A fitted model's guesses for possibly hypothetical materials (not first-principles results).

Task: estimate the ML-r²SCAN+rVV10 result for RbI(100) on 6H SiC(0001)B (remark: this method failed a lab check).
Answer: work per unit area to separate the interface into two free surfaces 0.56 J m⁻²

Q: What does ML-r²SCAN with hybrid band edges give for the a-Al0.6Mg0.4S0.95N0.24–4H-SiC interface (remark: a learned potential made the glass; this method failed a lab check)?
A: The conduction band offset (insulator relative to the semiconductor) is 0.68 eV.